Surrogate-model predictions

crystal	symmetry	system	functional	remark	acceptor level (0/-) above E$_{v}$ [eV]
4H-SiC	P63mc	Zn on Si's site next to interstitial Cu	surrogate HSE06 hybrid DFT	shallow levels aren't counted	0.57